- orthorhombic TmY7O12 (space group I212121): ML-r2SCAN CBM effective mass 0.57 m_0
- orthorhombic Fe3C(110) on cubic SrO(100): ML-r2SCAN+rVV10 with HSE06 band edges (remark: this method failed a lab check) φ_Bn 1.76 eV
- Rb2ZnSiTe4 (space group I-42m): ML-r2SCAN+rVV10 CBM effective mass 0.37 m_0
- NiAl(110)/WO3(001) (monoclinic tungsten trioxide structure): ML-r2SCAN+rVV10 with HSE06 band edges φ_Bn 0.07 eV